Surrogate-model predictions

{"formula": "Pnma MoGe2(101) on Pnma NiGe(001)", "xc": "surrogate r2SCAN+rVV10", "work of separation per unit area [J/m2]": 3.2}
{"formula": "P4/mmm FePd(001) on P-62m CaP(10-10)", "xc": "surrogate r2SCAN+rVV10", "remark": "this method failed a lab check: work of separation", "work of separation per unit area [J/m2]": 2.32}
{"formula": "Pbam Ru5Si3(100) on Fm-3m HgF2(100)", "xc": "surrogate r2SCAN+rVV10", "remark": "this method failed a lab check: work of separation", "work of separation per unit area [J/m2]": 2.71}
{"formula": "Hf(0001) coating on TaN-terminated ε-Fe2N-type Ta2N(11−21)", "xc": "surrogate r2SCAN+rVV10", "remark": "this method has passed no lab check, and failed one on pairs that react", "interface separation energy [J/m2]": 4.55}
{"formula": "film of CaCu5-type YCo5(0001) on tetragonal MoO2(100)", "xc": "surrogate r2SCAN+rVV10", "work of separation per unit area [J/m2]": 2.22}
{"formula": "film of CsCl-type YbIn(111) on rhombohedral RbTmS2(10-14)", "xc": "surrogate r2SCAN+rVV10", "remark": "this method failed a lab check: work of separation", "work of separation per unit area [J/m2]": 1.11}
{"formula": "film of tetragonal CrO2(110) on orthorhombic Ba3P4(110)", "xc": "surrogate r2SCAN+rVV10", "remark": "this method failed a lab check: work of separation", "work of separation per unit area [J/m2]": 1.59}
{"formula": "film of antifluorite Na2Te(111) on trigonal MgAl2C2(0001)", "xc": "surrogate r2SCAN+rVV10", "work of separation per unit area [J/m2]": 0.41}